ML-r2SCAN predicts that Ca₂AsO₄F in Pbcm (at 300 K) has a lattice thermal conductivity (c) of 2.71 W/(m K).
ML-r2SCAN predicts that ZnGeO₂ in P2₁/c (at 300 K) has a lattice thermal conductivity (c) of 4.8 W/(m K).
ML-r2SCAN predicts that CuAlHf₂CaF₁₅ in P2₁2₁2₁ (at 300 K) has a lattice thermal conductivity (c) of 1.14 W/(m K).
ML-r2SCAN gives Ti₂GaLiO₆ in C2/c (at 300 K) a lattice thermal conductivity (c) of 5.7 W/(m K).
ML-r²SCAN+U gives NiGeF6 in R-3 (at 300 K) a lattice thermal conductivity (c) of 12.0 W/(m K).
ML-r²SCAN+rVV10 gives CsSmCdSe3 in Cmcm (at 300 K) a lattice thermal conductivity (c) of 1.18 W/(m K).
ML-r2SCAN predicts that CuAc₂N₂F₂ in P1 (at 300 K) has a lattice thermal conductivity (c) of 2.86 W/(m K).
ML-r²SCAN+rVV10 predicts that ordered Mg₀.₂Cd₀.₈O in I4̄ (at 300 K) has a lattice thermal conductivity (c) of 8.2 W/(m K).
ML-r2SCAN predicts that AgOsTeO6 in C2/c (at 300 K) has a lattice thermal conductivity (c) of 1.66 W/(m K).
ML-r²SCAN+rVV10 gives Cd₃SeTe₂ in Fdd2 (at 300 K) a lattice thermal conductivity (c) of 2.52 W/(m K).
ML-r²SCAN+rVV10 predicts that Ca2SnS4 in Pnma (at 300 K) has a lattice thermal conductivity (c) of 4.2 W/(m K).
ML-r²SCAN+rVV10 predicts that SnInSbSi in I2₁2₁2₁ (at 300 K) has a lattice thermal conductivity (c) of 11.2 W/(m K).
ML-r²SCAN+rVV10 predicts that Cs2SiAs2 in Ibam (at 300 K) has a lattice thermal conductivity (c) of 2.62 W/(m K).
ML-r2SCAN gives V₄Y₃AlO₁₆ in C222 (at 300 K) a lattice thermal conductivity (c) of 6.6 W/(m K).
ML-r2SCAN gives LiGeIO₆ in P312 (at 300 K) a lattice thermal conductivity (c) of 2.49 W/(m K).
ML-r²SCAN+U gives nickel fluosilicate in P3̄1c (at 300 K) a lattice thermal conductivity (c) of 10.3 W/(m K).
ML-r2SCAN predicts that CrGdOS₂ in C2/m (at 300 K) has a lattice thermal conductivity (c) of 6.0 W/(m K).
ML-r2SCAN predicts that NiTl(BO3)F2 in P63/m (at 300 K) has a lattice thermal conductivity (c) of 3.10 W/(m K).
ML-r²SCAN+U predicts that RhFeCu₂O₄ in P2/m (at 300 K) has a lattice thermal conductivity (c) of 40 W/(m K).
ML-r2SCAN predicts that Au₂In₂Li₂Sr₅O₁₂ in R3 (at 300 K) has a lattice thermal conductivity (c) of 2.47 W/(m K).
ML-r2SCAN predicts that C₉H₈N₄ in P2₁ (at 300 K) has a lattice thermal conductivity (c) of 1.67 W/(m K).
ML-r2SCAN predicts that Th₂FeSe₅ in C2/c (at 300 K) has a lattice thermal conductivity (c) of 1.48 W/(m K).
ML-r2SCAN gives LaBO₂Se in I4mm (at 300 K) a lattice thermal conductivity (c) of 2.56 W/(m K).
ML-r²SCAN+rVV10 gives Mn₂K₂Si₃O₉ in Pc (at 300 K) a lattice thermal conductivity (c) of 1.29 W/(m K).
ML-r²SCAN+rVV10 predicts that GaCs₂BSe₄ in C2/c (at 300 K) has a lattice thermal conductivity (c) of 0.53 W/(m K).
ML-r2SCAN gives La4Ga2O9 in P21/c (at 300 K) a lattice thermal conductivity (c) of 1.92 W/(m K).
ML-r2SCAN predicts that SnMoPdO₆ in P4₂nm (at 300 K) has a lattice thermal conductivity (c) of 12.0 W/(m K).
ML-r2SCAN gives Sr2TeO5 in C2/c (at 300 K) a lattice thermal conductivity (c) of 3.24 W/(m K).
ML-r2SCAN gives Sc₃TmO₆ in Pnma (at 300 K) a lattice thermal conductivity (c) of 2.97 W/(m K).
ML-r²SCAN+rVV10 predicts that BaCaZnSi2P4 in P-1 (at 300 K) has a lattice thermal conductivity (c) of 2.03 W/(m K).
ML-r2SCAN predicts that GaCaH₅ in P4₃2₁2 (at 300 K) has a lattice thermal conductivity (c) of 2.34 W/(m K).
ML-r²SCAN+U gives ZrAsO₄ in C2/m (at 300 K) a lattice thermal conductivity (c) of 3.8 W/(m K).